ML estimates for real and hypothetical materials (not calculations):

[ML-r²SCAN+U] monoclinic BaMnO2Br (No. 12): m_h* = 6.3 m_0
[ML-r²SCAN+rVV10 with HSE06 band edges] monoclinic InSb2Te4Br (No. 12), F_Te center, at the allowed chemical potentials that minimize its formation energy (remark: further charges may be stable): formation energy with the Fermi level at midgap = 0.74 eV
[ML-r2SCAN] MnGa2TeO8 (Cmmm), at 300 K: κ_L (isotopically pure) = 22.6 W/(m·K)
[ML-HSE06] cubic Ge2O7Tm2 (Fd-3m, no. 227), Ge-on-Tm antisite (remark: further charges may be stable; 4f levels left out): (+/0) charge transition level above the VBM = 3.28 eV